These notes report only estimates from a machine-learned model of what the named methods would give, not calculations or measurements. Some random noise has been added.

With exchange and correlation described by estimated HSE06, the binding energy Eb for neutral pair from neutral constituents (isolated defects minus complex) for the (W_i–Zr_Ga) defect complex in zinc-blende GaP (F-43m) is about 1.3 eV.
Method: estimated r2SCAN; property: relaxed adhesion energy (work per area to split the interface, minimized over which surface keeps the impurity); structure: Al3Sc(111)/IrO2(110) with phosphorus at 1 monolayer coverage between film and substrate (remark: not checked against measurements); value: about 1.4 J/m2.
Note that the estimated HSE06 association energy (neutral pair from neutral constituents, positive means attraction) for the (Sc(i) + Va(O)) complex in α-SnO (No. 129) is 0.7 eV.
If you need the segregation energy (best interface site versus semiconductor bulk, negative values favour pile-up) for an extra fluorine atom between lattice sites at the buried interface of Na-covered Si(110) (remark: an idealized interface), estimated r2SCAN gives -3.6 eV.
The estimated HSE06 number for the pairing energy (neutral pair from neutral constituents, energy released on pairing) of Mn on Si's site next to Pt on Si's site in diamond cubic Si (Fd-3m) is 0.8 eV.
Our estimated HSE06 estimate of the binding energy (positive if they attract) (between neutral defects) for a defect pair of a tellurium-on-arsenic substitution and a tin-on-boron substitution (TeAs–SnB) in zinc blende BAs is 0.16 eV.
